HfGe2/Si(001), with segregated Mo was studied in ML-r2SCAN with HSE06 band edges (remark: this method failed a lab check), where its ΦBn equals 0.30 eV. ZrRu2/SiGe(001) was studied in ML-r2SCAN with HSE06 band edges (remark: this method failed a lab check), where its ΦBn equals 0.55 eV. Within ML-r2SCAN with HSE06 band edges, TiGa3/6H-SiC(0001) (remark: this method failed a lab check) is found to have a ΦBn of 0.97 eV. Within ML-r2SCAN with HSE06 band edges, NiAs2/β-Ga2O3(001) (remark: this method failed a lab check) is found to have a ΦBn of 1.11 eV. Within ML-r2SCAN with HSE06 band edges, GdB6 on 3C-SiC(001) (remark: this method failed a lab check; 4f levels left out) is found to have a ΦBn of 0.48 eV. PdSb2/GaN(0001) was studied in ML-r2SCAN with HSE06 band edges (remark: this method failed a lab check), where its ΦBn equals 0.79 eV. Within ML-r2SCAN with HSE06 band edges, Ag3Sn on β-Ga2O3(100) (remark: this method failed a lab check) is found to have a ΦBn of 0.50 eV. Pb/ZnO(0001) was studied in ML-r2SCAN with HSE06 band edges (remark: this method failed a lab check), where its ΦBn equals -0.36 eV. ErSb on GaAs(110) was studied in ML-r2SCAN with HSE06 band edges (remark: this method failed a lab check; 4f levels left out), where its ΦBn equals 0.65 eV. Within ML-r2SCAN with HSE06 band edges, Er5Ga3/N-terminated diamond(001) (remark: this method failed a lab check; 4f levels left out) is found to have a ΦBn of 3.51 eV. MoN/diamond(111) was studied in ML-r2SCAN with HSE06 band edges (remark: this method failed a lab check), where its ΦBn equals 4.20 eV. Within ML-r2SCAN with HSE06 band edges, RuB2/GaP(001) (remark: this method failed a lab check) is found to have a ΦBn of 1.21 eV. Within ML-r2SCAN with HSE06 band edges, VSb2/ZnO(10-10) (remark: this method failed a lab check) is found to have a ΦBn of -0.15 eV. MnCoSi on 6H-SiC(000-1) was studied in ML-r2SCAN with HSE06 band edges (remark: this method failed a lab check), where its ΦBn equals 1.13 eV. Pt2Ge on Si(001) was studied in ML-r2SCAN with HSE06 band edges (remark: this method failed a lab check), where its ΦBn equals 0.67 eV. NbN on Si(110), with segregated Al was studied in ML-r2SCAN with HSE06 band edges (remark: this method failed a lab check), where its ΦBn equals 0.52 eV.